Crystal & Space group & System & Method & Remark & Result \\
\hline
triclinic C$_9$H$_{10}$ClBr$_3$O & P$\bar{1}$ & - & ML-r²SCAN+rVV10 & - & electron band mass 5 m_0 \\
orthorhombic Be$_3$Ni$_5$ & Cmmm & (010) surface plane & an ML model of the study of adsorption in HSE06+D4 (starting from r²SCAN's structures) & - & E$_{ads}$(H) from HSE06+D4 -0.9 eV \\
Ta4Zn8Ag8Pd2W3 & P2/c & - & ML-DFT (r2SCAN) & - & shear modulus 50 GPa \\
orthorhombic Hf$_4$InN$_2$ & Cmcm & (100) surface plane & ML-DFT (r2SCAN) & - & γ$_{surf}$ 2.0 J/m2 \\
Bi2AlCs (010) surface & No. 19 & - & ML-DFT (r2SCAN) & - & γ$_{surf}$ 0.2 J/m2 \\
hexagonal Ga$_5$InSr$_5$ & P$\bar{6}$m2 & - & ML-DFT (r2SCAN) & - & plasma energy 2.5 eV \\
monoclinic C$_2$InLiS$_2$VZr & C2/c & (11$\bar{1}$) surface plane & ML-RPBE & - & RPBE adsorption energy of OH -0.2 eV \\
GeS2 & Fd-3m & at 300 K & ML-DFT (r2SCAN) & - & lattice thermal conductivity without isotope scattering 5 W/mK \\
monoclinic Cs$_2$NdTe$_4$Y & P2/m & (100) surface plane, from the bulk band edges & ML-hybrid DFT (HSE06) & 4f levels left out & ionization energy 3.6 eV \\
Ba$_x$Pb$_{1-x}$SnO$_3$ (x = 0.5)/potassium niobate (substrate: LaAl$_{0.75}$Y$_{0.25}$O$_3$(001)) & - & - & an ML model of a dielectric-dependent hybrid with spin–orbit coupling & this method failed a lab check & conduction band step from Ba$_{0.5}$Pb$_{0.5}$SnO$_3$ to KNbO$_3$ -0.5 eV \\
Rb2Mg2Si2O7 & P-31m & - & ML-DFT (r2SCAN) & - & electronic dielectric constant 2.9 \\
niobium disilicide (0001)/SiC$_2$N$_4$(111) interface & - & - & ML-r²SCAN+rVV10 with HSE06 band edges & this method failed a lab check & Schottky barrier height for electrons 2.6 eV \\
rhombohedral BLa$_2$Ni$_6$ & R$\bar{3}$m & (0001) surface plane & ML-DFT (r2SCAN) & - & γ$_{surf}$ 1.2 J/m2 \\
trigonal Hf$_3$MnN$_6$ScZn$_2$ & P3m1 & - & ML-DFT (PBEsol) & - & shear modulus 103 GPa \\
pentamagnesium digallide/3C-SiC(100) stack & - & - & ML-DFT (r2SCAN) & - & specific interfacial energy 1.8 J/m2 \\
trinickel diselenide (10$\bar{1}$1)/zinc gallium selenide (001) interface & - & - & ML-r²SCAN+rVV10 with HSE06 band edges & this method failed a lab check & Schottky barrier height for electrons 1.4 eV \\
orthorhombic AgBr$_4$MnNa & Imma & - & ML-r²SCAN+U+rVV10 & - & effective mass (holes) 2.2 m_0 \\
In$_x$Ga$_{1-x}$Sb (x = 0.5)/In$_x$Al$_{1-x}$Sb (x = 0.875) (substrate: InSb(001)) & - & - & ML-HSE06 with spin–orbit coupling & this method failed a lab check & conduction band step from In$_{0.5}$Ga$_{0.5}$Sb to In$_{0.875}$Al$_{0.125}$Sb 0.2 eV \\
hexagonal BPd$_3$Sr & P6/mmm & (11$\bar{2}$4) surface plane & ML-RPBE & - & RPBE adsorption energy of CO -1.2 eV \\
trigonal AuB$_3$Sc$_2$ & P$\bar{3}$m1 & (0001) surface plane & ML-DFT (r2SCAN) & - & E$_{vac}$ − E$_F$ 4.0 eV \\
tetragonal zirconia(100) grown on bismuth indate (010) & - & - & ML-r²SCAN+rVV10 with HSE06 band edges & - & valence band step from BiInO$_3$ to ZrO$_2$ -0.9 eV \\
tetragonal As$_2$MoSr & I$\bar{4}$2d & - & ML-DFT (PBEsol) & - & resistivity ρ at 300 K 118 micro-ohm cm \\
beta-NaFeO2-type lithium thiogallate & - & S-on-Ga antisite defect (SGa) & ML-r²SCAN with HSE06 band edges & further charges may be stable & E(+1/0) - E$_{VBM}$ 1.4 eV \\
Ce3Mg19MnAl12Ru3 & Cm & - & ML-DFT (r2SCAN) & - & formation enthalpy -0.2 eV/atom \\
monoclinic Ag$_3$O$_6$ScTl$_2$ & C2/m & - & ML-DFT (r2SCAN) & - & formation enthalpy -1.2 eV/atom \\
trigonal Al$_2$C$_2$Mg & P$\bar{3}$m1 & Co atom occupying an Al lattice site (CoAl) & ML-hybrid DFT (HSE06) & further charges may be stable & E(0/−1) - E$_{VBM}$ 0.6 eV \\
triclinic HgK$_{23}$O$_{32}$P$_7$Pb & P1 & (1$\bar{1}$1) surface plane & ML-DFT (r2SCAN) & - & γ$_{surf}$ 0.3 J/m2 \\
monoclinic Co$_2$Ge$_5$Hf$_4$ & P2/m & (10$\bar{3}$) surface plane & ML-DFT (r2SCAN) & - & E$_{vac}$ − E$_F$ 4.4 eV \\
orthorhombic As$_2$MnRu$_2$Th & Pmma & - & ML-DFT (r2SCAN) & - & formation enthalpy -0.7 eV/atom \\
palladium(111)/bismuth oxyiodide monolayer & - & - & ML-r²SCAN+rVV10 & - & ideal work of separation (unrelaxed) 0.9 J/m2 \\
molybdenum(110)/rubidium hexachloroplatinate (111) interface & - & - & ML-r²SCAN+rVV10 with HSE06 band edges & this method failed a lab check & Schottky barrier height for electrons 0.6 eV \\
tetragonal Au$_3$Co$_4$La$_2$Rh & P$\bar{4}$m2 & - & ML-DFT (r2SCAN) & - & plasma energy 2.6 eV \\